Estimates for ideal, clean interfaces

According to surrogate r2SCAN+rVV10, a MgTe2(110)/cubic CsPbBr3(110) stack has an ideal work of separation of 0.51 J/m².
According to surrogate r2SCAN+rVV10, a Cr3C(001)/CuGaSe2(101) stack (remark: this method failed a lab check: work of separation) has an ideal work of separation of 2.8 J/m².
According to surrogate r2SCAN+rVV10, a Pt(111)/Ta3N5(001) stack (remark: this method failed a lab check: work of separation) has an ideal work of separation of 2.14 J/m².
According to surrogate r2SCAN+rVV10, a K(100)/Sb2Te(0001) stack has an ideal work of separation of 0.81 J/m².
At the surrogate r2SCAN+rVV10 level, a Ti2C(100)/AuI(001) stack (remark: this method failed a lab check: work of separation) shows an ideal work of separation of 1.05 J/m².
According to surrogate r2SCAN+rVV10, a LaCd(100)/Ni3P(110) stack has an ideal work of separation of 2.95 J/m².
According to surrogate r2SCAN+rVV10, NaTaO3(010) covered by CoAl(110) (remark: this method failed a lab check: a work of adhesion's change between two substrates) has an ideal work of separation of 0.6 J/m².